Predictions of a model fitted to DFT for known or invented materials (not calculations).

[ML-r2SCAN meta-GGA] Y-Pt-Zn compound Y4Pt5Zn (C2/m): plasma frequency ωp = 3.4 eV